Estimated by a model fitted to DFT

1. HfSi2 (001)/Ti3Al (10-10) interface: ML-r2SCAN+rVV10 interfacial work of separation 4 J m⁻²